At the ML-r²SCAN level, a (100)-oriented surface of Mn7CdSe8 in F-43m shows a tensile surface stress averaged over directions of -0.32 N/m.